According to ML-r2SCAN+U, Cu3Cr2O8(OH)2 in P21/c has a formation energy from the elements of -1.25 eV per atom.